Predictions of a model fitted to DFT for possibly hypothetical materials:

Compound & Symmetry & Functional & Imaginary part of the dielectric constant due to interband transitions at 1.25 eV \\
\hline
Mg$_4$PtAu$_2$ & R-3m & ML-r²SCAN & 30.5 \\